Output of a DFT surrogate

When amorphous La69W22Ge9 oxide is calculated with ML-r2SCAN+rVV10 (remark: a learned potential made the glass), the mass density (ρ) is 6.32 g cm⁻³.

We ran ML-r2SCAN+rVV10 on amorphous Sc40Zr39Sb21 oxide (remark: a learned potential made the glass) and found that its mass density (ρ) is 4.94 g cm⁻³.

We ran ML-r2SCAN+rVV10 on non-crystalline Hf0.75Ca0.25Ox (remark: a learned potential made the glass) and found that its mass density (ρ) is 8.00 g cm⁻³.

We ran ML-r2SCAN+rVV10 on non-crystalline Sn0.5In0.27La0.23Ox (remark: a learned potential made the glass) and found that its mass density (ρ) is 6.55 g cm⁻³.

When amorphous Hf75Ba18Y7 oxynitride with 16% N is calculated with ML-r2SCAN+rVV10 (remark: a learned potential made the glass), the mass density (ρ) is 8.31 g cm⁻³.

We ran ML-r2SCAN+rVV10 on amorphous Sb41B38Ba21 oxide (remark: a learned potential made the glass) and found that its mass density (ρ) is 4.65 g cm⁻³.

When non-crystalline Si-Mg-O-N (cation ratio Si:Mg = 79:21, N/(N+O) = 0.23) is calculated with ML-r2SCAN+rVV10 (remark: a learned potential made the glass), the mass density (ρ) is 2.64 g cm⁻³.

We ran ML-r2SCAN+rVV10 on non-crystalline Sn–As–Te–Se (24 at.% Sn, 25 at.% As, 9 at.% Te and 42 at.% Se) (remark: a learned potential made the glass) and found that its mass density (ρ) is 5.18 g cm⁻³.

We ran ML-r2SCAN+rVV10 on amorphous Ta49Si20B17Sc14 oxide (remark: a learned potential made the glass) and found that its mass density (ρ) is 5.40 g cm⁻³.

When non-crystalline Si0.66Hf0.19Sr0.15Ox is calculated with ML-r2SCAN+rVV10 (remark: a learned potential made the glass), the mass density (ρ) is 3.85 g cm⁻³.

When non-crystalline Ge–Sb–Se–S (33 at.% Ge, 36 at.% Sb, 19 at.% Se and 12 at.% S) is calculated with ML-r2SCAN+rVV10 (remark: a learned potential made the glass), the mass density (ρ) is 5.15 g cm⁻³.

We ran ML-r2SCAN+rVV10 on non-crystalline W0.46Al0.31Zr0.23Ox (remark: a learned potential made the glass) and found that its mass density (ρ) is 5.11 g cm⁻³.